Estimates from a network trained on simulations for possibly hypothetical materials.

| crystal | theory | remark | p-type SBH [eV] |
|---|---|---|---|
| CaMg2 on H-terminated diamond(001) | ML-r2SCAN with HSE06 band edges | this method failed a lab check | 1.2 |
| CdS(10-10) covered by CaPb3 | ML-r2SCAN with HSE06 band edges | this method failed a lab check | 2.2 |
| Si(001) covered by Cr, with segregated W | ML-r2SCAN with HSE06 band edges | this method failed a lab check | 0.6 |
| H-terminated diamond(110) covered by HfRh3 | ML-r2SCAN with HSE06 band edges | this method failed a lab check | 0.6 |
| MoNi4 on Cd2SeTe(001) | ML-r2SCAN with HSE06 band edges | this method failed a lab check | 0.9 |
| 6H-SiC(0001) covered by Cr3Ge | ML-r2SCAN with HSE06 band edges | this method failed a lab check | 2.0 |
| Ge(001) covered by MoAl5 | ML-r2SCAN with HSE06 band edges | this method failed a lab check | 0.2 |
| BAs(001) covered by YGe | ML-r2SCAN with HSE06 band edges | this method failed a lab check | 0.6 |